Within ML-DFT (r2SCAN), Mg2SnO4 (space group #74) (at 300 kelvin) is found to have an isotope-pure lattice thermal conductivity (LTC) of 24 W/(m K).
Within ML-DFT (r2SCAN), Lu2H3As3O9 (space group #62) is found to have an isotope-pure κph at T = 300 K, averaged over directions (BTE, r2SCAN) of 1.6 W/(m K).
Within ML-DFT (r2SCAN), AgH2PO3S (space group #8) (at 300 kelvin) is found to have an isotope-pure lattice thermal conductivity (LTC) of 1.1 W/(m K).
CsInSeTe (space group P21/c) (temperature: 300) was studied in ML-DFT (r2SCAN), where its isotope-pure κph at T = 300 K, averaged over directions (BTE, r2SCAN) equals 0.4 W/(m K).
Within ML-DFT (r2SCAN), Sn2Bi2TeO9 (space group #10) (at 300 kelvin) is found to have an isotope-pure lattice thermal conductivity (LTC) of 3.1 W/(m K).
Within ML-r2SCAN+U, AlNb3O6 (space group #193) (at 300 kelvin) is found to have an isotope-pure lattice thermal conductivity (LTC) of 29 W/(m K).
RaCaMgP2 (space group #36) was studied in ML-DFT (r2SCAN), where its isotope-pure κph at T = 300 K, averaged over directions (BTE, r2SCAN) equals 2.5 W/(m K).
RbLiO (space group #129) was studied in ML-DFT (r2SCAN), where its isotope-pure κph at T = 300 K, averaged over directions (BTE, r2SCAN) equals 2.8 W/(m K).